Q: What does ML-r²SCAN+rVV10 give for amorphous YAlON (36.2 at.% Y, 7.4 at.% Al, 38.3 at.% O and 18 at.% N) (remark: a learned potential made the glass)?
A: The Young's modulus (Y) is 112 GPa.

Q: What does ML-HSE06 give for Sr3Ge12Te3P2O38 (I41md, #109)?
A: The predicted energy band gap is 3.48 eV.

Q: What does an ML model of a dielectric-dependent hybrid + spin-orbit coupling give for β-Al0.5In0.5GaO3/β-Al1.25Ga0.75O3 on β-Al0.75Ga1.25O3(010) (remark: this method failed a lab check)?
A: The VBO (β-Al0.5In0.5GaO3 relative to β-Al1.25Ga0.75O3) is 0.35 eV.

Q: What does ML-r2SCAN give for Sr2MnO3S (P4/nmm, #129)?
A: The shear modulus is 59 GPa.

Task: estimate the ML-r2SCAN result for P in Ir at 650 K.
Answer: free energy of grain boundary segregation -1.78 eV

Task: estimate the ML-r2SCAN result for Hf4Al3InCo4Cu4 (P4mm).
Answer: compression modulus 144 GPa

Task: estimate the ML-r²SCAN+rVV10 result for Mn3P4 (Pbca).
Answer: predicted energy band gap 0.00 eV

Q: What does ML-r2SCAN give for the a-ZrO2–crystalline Hf3NbC4 interface (remark: a learned potential made the glass)?
A: The W_sep (unrelaxed) is 2.09 J/m^2.